Machine-learning estimates, not calculations

Calculations on Pt6Si5(001) deposited on NbSb2(10-1) with surrogate r2SCAN+rVV10 yield a work of separation of 1.86 J/m². With surrogate r2SCAN+rVV10, we obtain for BaZnO2(10-10) deposited on BaGeO3(001) a work of separation of 1.13 J/m². Calculations on rock salt-type MgO(110) with a Ga(010) overlayer with surrogate r2SCAN+rVV10 (remark: this method failed a lab check: a work of adhesion's change between two substrates) yield a work of separation of 1.25 J/m². Calculations on LiPb(11-20) deposited on MgBe2N2(10-11) with surrogate r2SCAN+rVV10 (remark: this method failed a lab check: work of separation) yield a work of separation of 0.47 J/m².